Approximate values: calculated results with some random noise added.

The valence band lineup (Bi$_{2}$Se$_{3}$ measured from BaSe$_{3}$) for a Bi$_{2}$Se$_{3}$(0001) (R$\bar{3}$m)/BaSe$_{3}$(100) (P$\bar{4}$2$_{1}$m) stack, according to approximate r2SCAN+rVV10 with HSE06 band edges, is about -0.12 eV.
Note on a Ba$_{3}$As$_{2}$O$_{8}$(0001) (R$\bar{3}$m)/YOF(0001) (R$\bar{3}$m) stack: valence band lineup (Ba$_{3}$As$_{2}$O$_{8}$ measured from YOF) with approximate r2SCAN+rVV10 with HSE06 band edges is about 1.8 eV.
Approximate r2SCAN+rVV10 with HSE06 band edges | a MoSe$_{2}$(0001) (P6$_{3}$/mmc)/Cu$_{2}$HgSiTe$_{4}$(110) (I$\bar{4}$2m) stack | valence band lineup (MoSe$_{2}$ measured from Cu$_{2}$HgSiTe$_{4}$) | about -0.5 eV
With exchange and correlation described by approximate r2SCAN+rVV10 with HSE06 band edges, the valence band lineup (P measured from Bi$_{2}$Se$_{3}$) for Cmce P(010) on R-3m Bi2Se3(0001) is 0.9 eV.
